Learned estimates of DFT results

With ML-HSE06 + spin-orbit coupling, we obtain for the interface of Ga0.1875In0.8125As with In0.4375Ga0.5625As0.75Sb0.25, coherently strained to (001)-oriented InP (remark: this method failed a lab check) a conduction-band offset (In0.4375Ga0.5625As0.75Sb0.25 minus In0.8125Ga0.1875As) of 0.24 eV. Calculations on a H interstitial defect (H_i) in Bi3InTa4O16 (P2) with ML-DD-RSH-CAM (remark: further charges may be stable) yield a transition level ε(1+/0) measured from the VBM of 4.26 eV. With ML-r2SCAN+U, we obtain for Rb2MnTeO6 (P-3m1) a conduction-band effective mass of 6.8 m₀. With ML-r2SCAN meta-GGA, we obtain for the BaMg(SeO4)2(0001) surface (R-3) a valence band maximum below the vacuum level of 6.11 eV. With ML-r2SCAN+rVV10, we obtain for the Al4In2CuTe2P5(100) surface (C2/c) a surface energy σ of 0.73 J/m2. With ML-r2SCAN+rVV10, we obtain for ordered KCaAs0.5P0.5 (P4mm) a ΔE_f of -1.00 eV per atom. With ML-r2SCAN meta-GGA, we obtain for Cu2HgSiTe4 (I-42m) (at 300 K) a κ_lat without phonon-isotope scattering of 2.52 W/mK. With ML-r2SCAN+rVV10, we obtain for a Sc(0001)/Al2O3(11−20) (corundum structure) stack (remark: this method failed a lab check) a work of separation W_sep of 2.51 J/m2. With ML-r2SCAN+rVV10 with HSE06 band edges, we obtain for the cubic AlAs(110)/tetragonal HfSiO4(100) heterointerface a valence-band offset (AlAs minus HfSiO4) of 4.18 eV. Calculations on the Y3CrO6(110) surface (P-1) (from the bulk band edges) with ML-r2SCAN meta-GGA yield a valence band maximum below the vacuum level of 4.29 eV. With ML-r2SCAN meta-GGA, we obtain for hafnium-iron-yttrium glass (46 at.% Hf, 38 at.% Fe and 16 at.% Y) (remark: a learned potential made the glass; the modulus is about 15% above a fully relaxed glass's) a modulus of elasticity of 72 GPa. With ML-r2SCAN meta-GGA, we obtain for La2Y5Hf6N15 (Pnma) a conduction-band effective mass of 0.46 m₀.